Learned estimates of DFT results (not calculations):

Cu2BeO4 [I41/amd], at 300 K
functional: ML-r²SCAN+U
median heat-carrier speed: 4.29 km s⁻¹